Values estimated by a neural network for materials that may not exist (not simulated directly).

ML-r²SCAN+rVV10 run on Cd (0001)/LaGaO3 (120) (orthorhombic perovskite structure) stack (remark: this method failed a lab check) finished: separation work = 0.6 J/m^2
ML-r²SCAN+rVV10 run on La (111)/TaSi2 (11−21) (C40 structure) stack (remark: this method failed a lab check) finished: separation work = 2.9 J/m^2
ML-r²SCAN+rVV10 run on Sn (100)/BaO-ended BaTiO3 (001) (cubic perovskite structure) stack (remark: this method failed a lab check) finished: separation work = 0.5 J/m^2
ML-r²SCAN+rVV10 run on Mg (0001)/NaF (001) (rock salt structure) stack (remark: this method failed a lab check) finished: separation work = 0.2 J/m^2
ML-r²SCAN+rVV10 run on Bi (0001)/Ni2Si (210) (Co2Si structure) stack (remark: this method failed a lab check) finished: separation work = 1.2 J/m^2
ML-r²SCAN+rVV10 run on Pt (111)/TiO2 (001) (anatase structure) stack (remark: this method failed a lab check) finished: separation work = 1.2 J/m^2
ML-r²SCAN+rVV10 run on AgMg(110) on Ti-ended TiB2(0001) (aluminium diboride structure) (remark: this method failed a lab check) finished: separation work = 3.1 J/m^2
ML-r²SCAN+rVV10 run on Ce (001)/VB (111) (CrB structure) stack (remark: this method failed a lab check) finished: separation work = 3.4 J/m^2
ML-r²SCAN+rVV10 run on Fe (110)/Mo2B (101) (CuAl2 structure) stack (remark: this method failed a lab check) finished: separation work = 4.8 J/m^2
ML-r²SCAN+rVV10 run on Ag (111)/HfSi2 (101) (C49 structure) stack (remark: this method failed a lab check) finished: separation work = 2.1 J/m^2
ML-r²SCAN+rVV10 run on Rh (111)/NiSi (210) (MnP structure) stack (remark: this method failed a lab check) finished: separation work = 4.3 J/m^2
ML-r²SCAN+rVV10 run on Y (0001)/V-ended V2AlC (0001) (211 MAX structure) stack (remark: this method failed a lab check) finished: separation work = 3.3 J/m^2
ML-r²SCAN+rVV10 run on In (101)/MgSiN2 (010) (β-NaFeO2 structure) stack (remark: this method failed a lab check) finished: separation work = 1.0 J/m^2
ML-r²SCAN+rVV10 run on Au (111)/Sr-ended SrHfO3 (010) (orthorhombic perovskite structure) stack (remark: this method failed a lab check) finished: separation work = 0.8 J/m^2
ML-r²SCAN+rVV10 run on Pd (001)/SiC (10−10) (4H structure) stack (remark: this method failed a lab check) finished: separation work = 3.7 J/m^2
ML-r²SCAN+rVV10 run on Au (001)/PtSi (111) (MnP structure) stack (remark: this method failed a lab check) finished: separation work = 2.4 J/m^2
ML-r²SCAN+rVV10 run on Li(110) on WSi2(110) (molybdenum disilicide structure) (remark: this method failed a lab check) finished: separation work = 2.2 J/m^2
ML-r²SCAN+rVV10 run on Fe (110)/Ni2Si (100) (Co2Si structure) stack (remark: this method failed a lab check) finished: separation work = 4.1 J/m^2
ML-r²SCAN+rVV10 run on RuAl (110)/N-ended TaN (10−12) (tungsten carbide structure) stack (remark: this method failed a lab check) finished: separation work = 2.8 J/m^2
ML-r²SCAN+rVV10 run on Ta (110)/PbWO4 (101) (scheelite structure) stack (remark: this method failed a lab check) finished: separation work = 1.5 J/m^2
ML-r²SCAN+rVV10 run on Au(001) on BaSO4(100) (baryte structure) (remark: this method failed a lab check) finished: separation work = 0.4 J/m^2
ML-r²SCAN+rVV10 run on Rh (001)/AlN (11−20) (wurtzite structure) stack (remark: this method failed a lab check) finished: separation work = 2.7 J/m^2
ML-r²SCAN+rVV10 run on Co (0001)/ZrC (001) (rock salt structure) stack (remark: this method failed a lab check) finished: separation work = 2.9 J/m^2
ML-r²SCAN+rVV10 run on Sb (0001)/ScPO4 (100) (zircon structure) stack (remark: this method failed a lab check) finished: separation work = 0.3 J/m^2
ML-r²SCAN+rVV10 run on Nb(110) on C-ended W2C(110) (ζ-Fe2N structure) (remark: this method failed a lab check) finished: separation work = 4.4 J/m^2
ML-r²SCAN+rVV10 run on Os(0001) on O-ended PdCoO2(0001) (delafossite structure) (remark: this method failed a lab check) finished: separation work = 3.4 J/m^2
ML-r²SCAN+rVV10 run on AgMg(110) on YVO4(100) (zircon structure) (remark: this method failed a lab check) finished: separation work = 0.9 J/m^2
ML-r²SCAN+rVV10 run on TiN(001) on BaSO4(001) (baryte structure) (remark: this method failed a lab check) finished: separation work = 0.5 J/m^2
ML-r²SCAN+rVV10 run on CoAl(110) on CaTiO3(001) (orthorhombic perovskite structure) (remark: this method failed a lab check) finished: separation work = 1.3 J/m^2
ML-r²SCAN+rVV10 run on CuAu (101)/Mo-ended Mo3Si (001) (A15 structure) stack (remark: this method failed a lab check) finished: separation work = 3.1 J/m^2
ML-r²SCAN+rVV10 run on Ni (111)/W-ended W2B (001) (CuAl2 structure) stack (remark: this method failed a lab check) finished: separation work = 5.5 J/m^2
ML-r²SCAN+rVV10 run on Na (110)/MoN-ended MoN (11−20) (δ-MoN structure) stack (remark: this method failed a lab check) finished: separation work = 1.4 J/m^2